# Surrogate-model predictions for materials that may not exist (not calculations)

## TaOF₃ (tantalum oxytrifluoride) [No. 19]
ML-r²SCAN results
electron density of states mass: 5.4 m_e

## Na₃Pb₂PaTe₆ [No. 12]
ML-r2SCAN+rVV10 results
electron density of states mass: 21.0 m_e

## NaSnCrCl₆ [No. 167]
ML-r2SCAN+U+rVV10 results
electron density of states mass: 9.1 m_e

## CdB₃O₃(OH)₅·H₂O [No. 2]
ML-r2SCAN+rVV10 results
electron density of states mass: 0.57 m_e

## Na2NbF7 [C2/c]
ML-r²SCAN results
electron density of states mass: 24.3 m_e

## Nb3W(PO4)6 [R3]
ML-r2SCAN+U results
electron density of states mass: 6.4 m_e

## C₃₄H₃₂Cl₄O₈Zn₂ [No. 2]
ML-r2SCAN+rVV10 results
electron density of states mass: 7.1 m_e

## Rb4NaLiIr2F12 [Pmna]
ML-r²SCAN results
electron density of states mass: 11.1 m_e

## AcMgSbO₆ [No. 119]
ML-r2SCAN+U results
electron density of states mass: 1.37 m_e

## Pd₃P₂O₈ [No. 164]
ML-r2SCAN+rVV10 results
electron density of states mass: 4.4 m_e

## Zn₂Co₆NiSn₃O₁₈ [No. 4]
ML-r2SCAN+U results
electron density of states mass: 3.0 m_e

## TlYbBr₃ [No. 62]
ML-r2SCAN+rVV10 results
electron density of states mass: 0.59 m_e

## KRb₆Na₂Pa₃S₁₂ [No. 57]
ML-r2SCAN+rVV10 results
electron density of states mass: 12.3 m_e

## La₆PuO₁₂ [No. 148]
ML-r²SCAN results
electron density of states mass: 17.2 m_e

## ordered Mg₀.₅Zn₀.₅TiO₃ [No. 15]
ML-r²SCAN results
electron density of states mass: 7.0 m_e

## ordered Na₀.₇₅Li₀.₂₅CaSb [No. 9]
ML-r²SCAN results
electron density of states mass: 1.05 m_e

## Zn4SnN4 [P-1]
ML-r²SCAN results
electron density of states mass: 0.099 m_e

## C15H18O4S [P-1]
ML-r2SCAN+rVV10 results
electron density of states mass: 8.0 m_e

## CsCrGeCl₆ [No. 149]
ML-r2SCAN+U+rVV10 results
electron density of states mass: 11.3 m_e

## GeMoF₆ [No. 2]
ML-r2SCAN+U results
electron density of states mass: 9.8 m_e

## Na5TaPo4Cl2 [P-1]
ML-r2SCAN+rVV10 results
electron density of states mass: 2.03 m_e

## Na₂MgMoO₄ [No. 31]
ML-r2SCAN+U results
electron density of states mass: 6.1 m_e

## AgNbO₃ (silver niobate) [No. 12]
ML-r2SCAN+rVV10 results
electron density of states mass: 3.5 m_e

## Ruddlesden-Popper SrSm₂Al₂O₇
ML-r²SCAN results
electron density of states mass: 0.63 m_e